Estimates for ideal, clean interfaces

cubic hafnium nitride (100)/hexagonal magnesium(0001) interface
functional: estimated r2SCAN+rVV10
work of separation: 1.39 J/m²

cubic Sc3InN(110)/cubic MgSe2(100) interface
functional: estimated r2SCAN+rVV10
remark: this method failed a lab check: work of separation
work of separation: 3.08 J/m²

orthorhombic palladium monosilicide (101)/hexagonal lithium arsenide (10-11) interface
functional: estimated r2SCAN+rVV10
remark: this method failed a lab check: work of separation
work of separation: 1.24 J/m²

P4/mmm CoPt(001) on R-3m KPrS2(10-14)
functional: estimated r2SCAN+rVV10
remark: this method failed a lab check: work of separation
work of separation: 1.51 J/m²

I4/mcm Ta5Si3(101) on I4/mcm CuAl2(110)
functional: estimated r2SCAN+rVV10
work of separation: 3.46 J/m²

P4/mmm FeNi(001) on P-3m1 Ag2F(01-11)
functional: estimated r2SCAN+rVV10
work of separation: 2.43 J/m²

cubic vanadium dihydride (110)/hexagonal CaIn2P2(10-10) interface
functional: estimated r2SCAN+rVV10
remark: this method failed a lab check: work of separation
work of separation: 0.89 J/m²

monoclinic Nb6C5(11-1)/rhombohedral sodium azide (01-12) interface
functional: estimated r2SCAN+rVV10
remark: this method failed a lab check: work of separation
work of separation: 1.2 J/m²

titanium disilicide (001) (C49 structure)/gallium(010) interface
functional: estimated r2SCAN+rVV10
remark: this method has passed no lab check, and failed one on pairs that react
work of separation: 1.93 J/m²

MgCu2-type NdPt2(110)/trigonal Cs2PtC2(10-10) interface
functional: estimated r2SCAN+rVV10
remark: this method failed a lab check: work of separation
work of separation: 0.83 J/m²

hafnium oxide (100) (polar orthorhombic hafnia structure)/chromium(110) interface
functional: estimated r2SCAN+rVV10
remark: this method failed a lab check: a work of adhesion's change between two substrates
work of separation: 2.21 J/m²

tetragonal titanium diantimonide (110)/orthorhombic copper germanium telluride (121) interface
functional: estimated r2SCAN+rVV10
work of separation: 1.07 J/m²

cubic ScPt(110)/inverse perovskite potassium auride oxide (110) interface
functional: estimated r2SCAN+rVV10
remark: this method failed a lab check: work of separation
work of separation: 1.21 J/m²

P6/mmm SrAg5(10-10) on P-3m1 Ti2O(01-11)
functional: estimated r2SCAN+rVV10
work of separation: 2.15 J/m²

cubic iridium(100)/monoclinic zirconium tritelluride (10-1) interface
functional: estimated r2SCAN+rVV10
work of separation: 2.77 J/m²

orthorhombic iron diphosphide (101)/cubic copper tantalum selenide (100) interface
functional: estimated r2SCAN+rVV10
work of separation: 1.08 J/m²

cubic tantalum nitride (100)/rhombohedral NaRhO2(10-14) interface
functional: estimated r2SCAN+rVV10
remark: this method failed a lab check: work of separation
work of separation: 2.9 J/m²

cubic LaCd(110)/mullite-type Bi2Al4O9(010) interface
functional: estimated r2SCAN+rVV10
remark: this method failed a lab check: work of separation
work of separation: 2.05 J/m²

monoclinic Nb6C5(110)/body-centered cubic molybdenum(100) interface
functional: estimated r2SCAN+rVV10
work of separation: 4.28 J/m²

cubic Pd3Sn(100)/full-Heusler Co2FeSi(110) interface
functional: estimated r2SCAN+rVV10
work of separation: 3.71 J/m²

tetragonal titanium trialuminide (112)/rhombohedral ZnPdF6(01-12) interface
functional: estimated r2SCAN+rVV10
remark: this method failed a lab check: work of separation
work of separation: 4.91 J/m²

I4/mcm CuAl2(110) on P-6m2 WC(11-20)
functional: estimated r2SCAN+rVV10
work of separation: 3.64 J/m²

MgCu2-type YNi2(100)/hexagonal titanium monoselenide (10-10) interface
functional: estimated r2SCAN+rVV10
work of separation: 2.13 J/m²

tetragonal germanium dioxide (100)/trigonal SrMg2N2(10-11) interface
functional: estimated r2SCAN+rVV10
work of separation: 0.99 J/m²

hexagonal niobium diboride (10-11)/CsCl-type ErMg(110) interface
functional: estimated r2SCAN+rVV10
work of separation: 2.95 J/m²

Si-terminated titanium silicon carbide (0001) (312 MAX structure)/CuAu(101) interface
functional: estimated r2SCAN+rVV10
remark: this method has passed no lab check, and failed one on pairs that react
work of separation: 2.54 J/m²

orthorhombic niobium monoboride (010)/tetragonal Mo3B2(110) interface
functional: estimated r2SCAN+rVV10
work of separation: 5.57 J/m²

Pm-3n Nb3Sn(110) on Pnma GdGaO3(001)
functional: estimated r2SCAN+rVV10
remark: this method failed a lab check: work of separation
work of separation: 2.87 J/m²

hexagonal copper(II) sulfide (0001)/orthorhombic vanadium monoboride (111) interface
functional: estimated r2SCAN+rVV10
work of separation: 2.41 J/m²

cubic germanium telluride (110)/defect chalcopyrite zinc indium telluride (001) interface
functional: estimated r2SCAN+rVV10
work of separation: 0.42 J/m²

tetragonal Ta2Ni(110)/orthorhombic iron diphosphide (001) interface
functional: estimated r2SCAN+rVV10
remark: this method failed a lab check: work of separation
work of separation: 5 J/m²

face-centered cubic rhodium(100)/hexagonal Zr5Al3C(10-10) interface
functional: estimated r2SCAN+rVV10
work of separation: 5.59 J/m²